Note: every value here is a machine-learned estimate of the named method's result; none was calculated or measured. Some random noise has been added.

The table lists the surrogate HSE pair stabilization energy (energy saved by combining two neutral defects into a neutral complex) for an extra copper atom on the monolayer directly beside an added platinum atom on top of the layer in single-layer MoSe₂ as 1.30 eV.
With surrogate HSE, the binding energy (positive if they attract) (between neutral defects) for the complex formed by the N self-interstitial and a Zn atom occupying a B lattice site in cubic BN (boron nitride) (#216) is 1.4 eV.
The table lists the surrogate HSE binding energy of the complex (neutral defects, positive = bound) for a La-on-Hf substitution adjacent to a Na-on-Hf substitution in ferroelectric orthorhombic hafnium oxide as -0.5 eV.
Surrogate HSE predicts the complex binding energy (neutral defects, energy released on pairing) for Cr on W's site next to interstitial Cl in 2H-WSe2 (P63/mmc) to be about 0.3 eV.
For the association energy for neutral defects (positive if bound) of the (Bi_O–V_O) defect complex in ZnGaInO4 (No. 10, ordered alloy phase), surrogate HSE yields 1.78 eV.
Method: surrogate HSE; property: binding energy Eb (neutral defects, positive = bound); structure: a pair made of substitutional aluminum on the gallium site and substitutional scandium on the gallium site in GaAs; value: about 0.34 eV.
